Approximate values from a learned model for possibly hypothetical materials (not first-principles results)

| formula | symmetry | theory | average interband contribution to Im(ε) in the 800–2500 nm range |
|---|---|---|---|
| Cu3Ag2Zn4 | P2/m, no. 10 | ML-r²SCAN | 21 |
| Ba3Ge2Sb4Pd6 | P4/nmm, no. 129 | ML-r²SCAN | 28 |
| Mg4In4Cu3Pt2 | P2, no. 3 | ML-r²SCAN | 61 |
| La3NiPd2Al3 | P-62m, no. 189 | ML-r²SCAN | 37 |
| HfZr4Zn | P4/mmm, no. 123 | ML-r²SCAN | 41 |
| Cu2BiF8 | C2/m, no. 12 | ML-r2SCAN+rVV10 | 1 |
| Ba2SrCa2Ga3Pt3Au | Amm2 | ML-r²SCAN | 28 |
| Mg6AgCu | P-6m2, no. 187 | ML-r²SCAN | 43 |
| Ca2PdAg | P21/m, no. 11 | ML-r²SCAN | 25 |
| Ta18Co2Mo9Ir | P4/mmm, no. 123 | ML-r²SCAN | 51 |
| Ba2SrGa3Ir3 | P1, no. 1 | ML-r²SCAN | 27 |
| Sc2PdSr7 | P-4m2, no. 115 | ML-r²SCAN | 30 |
| Y6SiNi2Rh18 | R-3m, no. 166 | ML-r²SCAN | 63 |
| NpCoGe3 | I4mm, no. 107 | ML-r²SCAN | 34 |
| La2Rh3Ge5 | Ibam, no. 72 | ML-r²SCAN | 33 |
| ThTlSiS | Pm-3n | ML-r²SCAN | 22 |
| LaAu2Zn2In | P-3m1 | ML-r²SCAN | 38 |
| Cr2PdAl3 | Cmmm, no. 65 | ML-r²SCAN | 28 |
| HgCdOS | R3m, no. 160 | ML-r2SCAN+rVV10 | 1 |
| La2Pd4Zn3Ge | P-4m2, no. 115 | ML-r²SCAN | 44 |
| BaInSi2Sn | P42/mcm, no. 132 | ML-r²SCAN | 27 |
| ZrAgSi | P21/m, no. 11 | ML-r²SCAN | 25 |
| NiAsPo | Pca21, no. 29 | ML-r²SCAN | 37 |
| YCoAl3 | Pm-3m, no. 221 | ML-r²SCAN | 28 |